{"compound": "Li2ZrGeS4", "space_group": "P2/c", "method": "ML-r2SCAN+D3", "mass per unit volume [g/cm^3]": 3.4}
{"compound": "Zr4RhIr2", "space_group": "R-3m", "method": "ML-r²SCAN", "mass per unit volume [g/cm^3]": 10}
{"compound": "Ga2TeS4", "space_group": "I4/m", "method": "ML-r²SCAN", "mass per unit volume [g/cm^3]": 4.0}
{"compound": "Lu2V3CdO10", "space_group": "Pban", "method": "ML-r2SCAN+U", "mass per unit volume [g/cm^3]": 6.9}
{"compound": "As3Mo2O12", "space_group": "P-6m2", "method": "ML-r²SCAN", "mass per unit volume [g/cm^3]": 4.0}
{"compound": "Ba2Lu7NbNi3O18", "space_group": "Cc", "method": "ML-HSE06", "mass per unit volume [g/cm^3]": 8.4}
{"compound": "Cu2CdSiSe4", "space_group": "I-42m", "method": "ML-r2SCAN+rVV10", "mass per unit volume [g/cm^3]": 5.5}
{"compound": "MgPd6Ga", "space_group": "P4/mmm", "method": "ML-r²SCAN", "mass per unit volume [g/cm^3]": 10}